Crystal  Symmetry  Method  Interband ε2 (2 eV)
Sn3CuIn  No. 65  ML-DFT (r2SCAN)  23.9